# Learned estimates of DFT results for real and hypothetical materials

| Formula | Functional | Remark | Young's modulus [GPa] |
|---|---|---|---|
| Ga32Ge30Te38 glass (at.%) | ML-r²SCAN+rVV10 | a learned potential made the glass | 46.6 |
| Mo78Sc22 glass (at.%) | ML-r2SCAN | a learned potential made the glass; the modulus is about 15% above a fully relaxed glass's | 116 |
| (HfO2)0.555(ZrO2)0.289(Ta2O5)0.087(Al2O3)0.069 glass | ML-r²SCAN+rVV10 | a learned potential made the glass | 138 |
| As37Se63 glass (at.%) | ML-r²SCAN+rVV10 | a learned potential made the glass | 14.5 |